Formula & Method & Remark & Work of separation [J/m²] \\
\hline
film of NaCl (110) on Li2CN2 (213) & ML-r2SCAN+rVV10 & this method failed a lab check & 0.44 \\
film of BiI3 (0001) on NbO2 (100) & ML-r2SCAN+rVV10 & this method failed a lab check & 0.30 \\
Fm-3m HoAs(100) on Pnna BiNbO4(110) & ML-r2SCAN+rVV10 & this method failed a lab check & 1.12 \\
film of TaN (10-10) [P-6m2] on YTaO4 (001) & ML-r2SCAN+rVV10 & this method failed a lab check & 1.50 \\
Fm-3m Co2MnSn(110) on Fd-3m CoIn2O4(110) & ML-r2SCAN+rVV10 & this method failed a lab check & 1.77 \\
Im-3m Li(110) on P21/c ZrO2(110) & ML-r2SCAN+rVV10 & this method failed a lab check & 1.49 \\
film of KLaO2 (10-11) on Si (100) & ML-r2SCAN+rVV10 & this method failed a lab check & 1.41 \\
film of Cs2PtC2 (10-10) on Zn2PN3 (100) & ML-r2SCAN+rVV10 & this method failed a lab check & 0.40 \\
film of LaOF (101) on GaSb (100) & ML-r2SCAN+rVV10 & this method failed a lab check & 0.73 \\
film of ThP (100) on MgCN2 (01-12) & ML-r2SCAN+rVV10 & this method failed a lab check & 0.62 \\
Fm-3m NdTe(100) on I4/mmm Ba2SnO4(001) & ML-r2SCAN+rVV10 & this method failed a lab check & 0.63 \\
Immm LiC(101) on I41/amd TiO2(101) & ML-r2SCAN+rVV10 & this method failed a lab check & 0.76 \\